Properties predicted by machine learning for possibly hypothetical materials

crystal & method & remark & work of separation [J/m²] \\
\hline
film of Pt(111) on Mg-terminated MgB2(0001) (aluminium diboride structure) & ML-r2SCAN+rVV10 & this method failed a lab check & 4.48 \\
film of Re(0001) on Si-terminated Mo3Si(110) (A15 structure) & ML-r2SCAN+rVV10 & this method failed a lab check & 4.43 \\
film of W(110) on BaO(001) (rock salt structure) & ML-r2SCAN+rVV10 & this method failed a lab check & 1.32 \\
Pt3Sn(111) on Ta2Si(101) (CuAl2 structure) & ML-r2SCAN+rVV10 & this method failed a lab check & 4.20 \\
film of CuAu(101) on Zr-terminated Zr2SnC(0001) (211 MAX structure) & ML-r2SCAN+rVV10 & this method failed a lab check & 3.95 \\
film of Co(0001) on VC(001) (rock salt structure) & ML-r2SCAN+rVV10 & this method failed a lab check & 3.18 \\
film of CuPd(110) on BAs(110) (zinc blende structure) & ML-r2SCAN+rVV10 & this method failed a lab check & 2.43 \\
film of Pt(111) on Sr2TiO4(001) (K2NiF4 structure) & ML-r2SCAN+rVV10 & this method failed a lab check & 1.18 \\